Compound	Space group	Functional	Longitudinal sound speed [km/s]
Sc4MgGa5	P4/mmm	ML-r2SCAN	4.8
Ta2AsC	Pmmm	ML-r2SCAN	5.5
Sr2LaBiO6	C2/m	ML-r2SCAN	5.3
Ba8CaYb2Cu4	R-3m	ML-r2SCAN	2.3
Sr2GaSiP	P21/m	ML-r²SCAN+rVV10	4.4
Ta3MgSb	Cmcm	ML-r2SCAN	4.2
Sr2TaAl4Zn3	P1	ML-r2SCAN	4.7
Ir3Ni2Ge	Cmmm	ML-r2SCAN	5.0
ordered Cs0.5Rb0.5PF6	Fm-3m	ML-r2SCAN	2.6
La3IrIn3Si2	P-62m	ML-r2SCAN	4.4
potassium hexafluoropalladate(IV)	P42/mnm	ML-r2SCAN	3.6
Ba12Ag6O23	P-1	ML-r²SCAN+U	4.5